Approximate values: calculated results with some random noise added.

In this work, the migration barrier (in all three dimensions) for Va_{Au}-mediated Zr_{Au} diffusion in gold at the approximate DFT-r2SCAN level is 1.80 eV.
The short answer is that the approximate DFT-r2SCAN migration barrier (within the (0 0 1) plane) for Sn migration by the interstitial mechanism in SiC (P63mc, 4H, charge +2) is 3.25 eV.
Approximate DFT-r2SCAN | interstitial boron diffusion in orthorhombic disilicon dinitride oxide (Cmc21, -1 charge state) | migration barrier (within the (0 0 1) plane) | about 3.46 eV
For Va_{W}-mediated Mg_{W} diffusion in tungsten, approximate DFT-r2SCAN gives the migration barrier (in all three dimensions) as 2.3 eV.
For Va_{Ru}-mediated Ni_{Ru} diffusion in ruthenium metal, the migration barrier (in all three dimensions) expected from approximate DFT-r2SCAN is about 1.75 eV.
The approximate DFT-r2SCAN value of the migration barrier (in all three dimensions) for interstitial chlorine diffusion in magnesia (+1 charge state) is 2.48 eV.
For Va_{Sc}-mediated B_{Sc} diffusion in bixbyite scandia (Ia-3, -3 charge state), approximate DFT-HSE06 gives the migration barrier (in all three dimensions) as about 3.07 eV.
Approximate DFT-r2SCAN migration barrier (along [0 1 0]) for interstitial nitrogen diffusion in β-gallium(III) oxide (C2/m, +1 charge state, unpaired electrons: 2) (remark: If the spin changes on the way, to 0 unpaired electrons, the barrier in r2SCAN could be as low as 1.16 eV, or lower if opposite spins part; If the spin changes on the way, to 0 unpaired electrons, the barrier in HSE06 could be as low as 1.17 eV, or lower if opposite spins part; In r2SCAN, in the smaller cell, this record's own spin lies at only 1.11 eV at the highest saddle of the path with 0 unpaired electrons): 2.18 eV.
For interstitial silicon diffusion in rutile stannic oxide (P42/mnm, +4 charge state) (remark: In r2SCAN a form with the displaced host atom further from the guest, or the host further rearranged, lies up to 0.2 eV below the lowest compact form), approximate DFT-r2SCAN gives the migration barrier (along [0 0 1]) as about 0.29 eV.
The approximate DFT-r2SCAN value of the migration barrier (in all three dimensions) for Va_{Al}-mediated Nb_{Al} diffusion in aluminum is 2.17 eV.
For the migration barrier (in all three dimensions) of interstitial arsenic diffusion in diamond-cubic carbon (Fd-3m, +1 charge state, unpaired electrons: 2) (remark: If the spin changes on the way, to 0 unpaired electrons, the barrier in r2SCAN could be as low as 7.98 eV; If the spin changes on the way, to 0 unpaired electrons, the barrier in HSE06 could be as low as 7.86 eV), approximate DFT-r2SCAN yields 8.38 eV.
Note on interstitial phosphorus diffusion in garnet Y3Al5O12 (Ia-3d, -1 charge state) (remark: In r2SCAN a form with the displaced host atom further from the guest, or the host further rearranged, lies up to 0.3 eV below the lowest compact form): migration barrier (in all three dimensions) with approximate DFT-r2SCAN is 0.5 eV.
For interstitial platinum diffusion in rhombohedral yttrium oxyfluoride (R-3m, +2 charge state) (remark: In r2SCAN the search met a form with two or more host atoms on other elements' sites, 2.5 eV under the path's top; The r2SCAN search in 96 sites also met a path whose top is at only about 2.0 eV), we find the approximate DFT-HSE06 migration barrier (within the (0 0 1) plane) to be 2.84 eV.
